Machine-learning estimates, not calculations

ML-estimated r2SCAN predicts that Mn migration by the interstitial mechanism in SiC [P63mc] (4H, charge 0) has a migration barrier of 2.2 eV. ML-HSE06 gives interstitial hydrogen beside a Sb_Al substitution in θ-Al2O3 (remark: shallow levels aren't counted) a location of ε(+3/+1) above the valence band edge of 2.49 eV. estimated HSE06 gives a nearest-neighbor pair of interstitial O and C at a Ga site in wurtzite GaN a binding energy of the pair in charge state +2 of 1.3 eV. ML-HSE06 predicts that the W_Hf-V_O pair in o-HfO2 [Pca21] has a binding energy (positive if they attract) (between neutral defects) of 0.81 eV. ML-HSE06 gives substitutional As on the Si sublattice paired with a Li atom at an interstitial site in silicon (remark: shallow levels aren't counted) a +2/0 level relative to the VBM of 0.89 eV. estimated HSE06 gives a nearest-neighbor pair of P replacing an O atom and C at an O site in β-Ga2O3 a neutral binding energy of 1.79 eV. ML-predicted r2SCAN gives mobile interstitial Ta with charge +5 in Hf0.5Zr0.5O2 in hafnia's polar orthorhombic form, with Hf and Zr in alternate (001) planes a migration enthalpy of 2.51 eV.